Estimates, from a fitted model

# ML-estimated θ_D [K]; ML-estimated polycrystalline bulk modulus [GPa]; ML-estimated thermal conductivity [W/(m K)]
Hf0.85P0.15: 241 133 3.56
KAl0.9Ga0.1Si: 335 33.8 3.88
Ba5Cu4Si5: 254 50 2.60
Nb4.77Te3.85Se0.15: 256 85 4.15
Ba8Al10Ir: 213 34.5 1.63
Mo1.76Re3.24Si3: 347 269 13.6
CsRh2Zr1.4Mn0.6: 170 44.8 7.6
RbAs2: 159 16.7 0.89